Surrogate-model predictions

Crystal & Method & Remark & Work of separation [J/m²] \\
\hline
film of Pd(001) on VB(111) & estimated r2SCAN+rVV10 & this method has passed no lab check, and failed one on pairs that react & 4.31 \\
trigonal MgI$_2$(0001)/tetragonal CuGaTe$_2$(110) interface & estimated r2SCAN+rVV10 & - & 0.15 \\
P4/mmm PdHg(101) on R-3 CaPdF6(11-20) & estimated r2SCAN+rVV10 & this method failed a lab check: work of separation & 0.98 \\
monoclinic NbTe$_2$(20$\bar{1}$)/tetragonal Ni$_2$B(211) interface & estimated r2SCAN+rVV10 & - & 1.34 \\
tetragonal TaAs(103)/cubic Th(110) interface & estimated r2SCAN+rVV10 & - & 2.76 \\
hexagonal TaB$_2$(10$\bar{1}$1)/tetragonal ZrO$_2$(100) interface & estimated r2SCAN+rVV10 & this method failed a lab check: work of separation & 1.6 \\
trigonal HfTe$_2$(0001)/orthorhombic PdGe(111) interface & estimated r2SCAN+rVV10 & - & 0.92 \\
tetragonal Ti$_4$O$_5$(100)/cubic VTc(100) interface & estimated r2SCAN+rVV10 & - & 4.06 \\
orthorhombic HfGeTe$_4$(010)/monoclinic LaTaO$_4$(001) interface & estimated r2SCAN+rVV10 & - & 0.29 \\
P4/mbm V3B2(201) on Fm-3m CaO(100) & estimated r2SCAN+rVV10 & this method failed a lab check: work of separation & 1.23 \\
tetragonal CdSnAs$_2$(100)/tetragonal Ba$_2$ZnN$_2$(001) interface & estimated r2SCAN+rVV10 & - & 0.89 \\
tetragonal MoSi$_2$(101)/tetragonal ThOTe(001) interface & estimated r2SCAN+rVV10 & this method failed a lab check: work of separation & 0.76 \\
cubic BP(110)/hexagonal SrAgP(0001) interface & estimated r2SCAN+rVV10 & - & 0.95 \\
hexagonal Ti$_5$Si$_3$(0001)/hexagonal Dy(10$\bar{1}$1) interface & estimated r2SCAN+rVV10 & - & 2.85 \\
tetragonal TaAs(103)/tetragonal PaAs$_2$(001) interface & estimated r2SCAN+rVV10 & - & 1.1 \\
orthorhombic BaCu$_4$S$_3$(011)/tetragonal Tb$_2$O$_2$Te(103) interface & estimated r2SCAN+rVV10 & - & 1.02 \\
Pm-3m NdCd(100) on P21/c SrNb2O6(010) & estimated r2SCAN+rVV10 & this method failed a lab check: work of separation & 2.02 \\
cubic MgPd(110)/cubic CsBr(110) interface & estimated r2SCAN+rVV10 & this method failed a lab check: work of separation & 0.46 \\
Im-3m Cr(100) on Pm-3m YbPd(111) & estimated r2SCAN+rVV10 & - & 2.7 \\
orthorhombic Cu$_2$SnTe$_3$(010)/tetragonal W$_5$Si$_3$(110) interface & estimated r2SCAN+rVV10 & - & 2.26 \\
hexagonal MoP(10$\bar{1}$0)/rhombohedral RbNdSe$_2$(0001) interface & estimated r2SCAN+rVV10 & this method failed a lab check: work of separation & 0.45 \\
tetragonal MoSi$_2$(001)/orthorhombic TiB(210) interface & estimated r2SCAN+rVV10 & - & 4.3 \\
trigonal PtTe$_2$(0001)/monoclinic Ta$_2$Te$_3$(20$\bar{1}$) interface & estimated r2SCAN+rVV10 & - & 0.32 \\
tetragonal FePt(101)/trigonal Zr$_5$Te$_6$(10$\bar{1}$1) interface & estimated r2SCAN+rVV10 & - & 1.43 \\
orthorhombic LaAsTe(001)/rhombohedral KTbS$_2$(10$\bar{1}$4) interface & estimated r2SCAN+rVV10 & - & 0.82 \\
P63/mmc Cd(10-11) on I4/mmm MoSi2(001) & estimated r2SCAN+rVV10 & - & 1.53 \\
film of Li(110) on Ru-terminated RuSi(111) & estimated r2SCAN+rVV10 & this method has passed no lab check, and failed one on pairs that react & 2.53 \\
cubic SrMg(110)/tetragonal CuGaTe$_2$(110) interface & estimated r2SCAN+rVV10 & this method failed a lab check: work of separation & 1.52 \\
Cmcm ScGe(010) on Fd-3m CoCr2O4(110) & estimated r2SCAN+rVV10 & this method failed a lab check: work of separation & 2.32 \\
cubic Th(111)/tetragonal Cu$_2$HgSiTe$_4$(103) interface & estimated r2SCAN+rVV10 & this method failed a lab check: work of separation & 2.36 \\
film of Al$_3$Sc(111) on Al-terminated Ti$_3$AlC$_2$(0001) & estimated r2SCAN+rVV10 & this method has passed no lab check, and failed one on pairs that react & 2.39 \\
hexagonal ZrTe(10$\bar{1}$1)/hexagonal CdSe(10$\bar{1}$0) interface & estimated r2SCAN+rVV10 & this method failed a lab check: work of separation & 1.41 \\